formula, theory, remark, ΦBn [eV]
"cubic Pd(100) on tetragonal Ga₂AsP(001) [zincblende (100)], coincidence cell 4", ML-r2SCAN+rVV10 with HSE06 band edges, this method failed a lab check, 1.22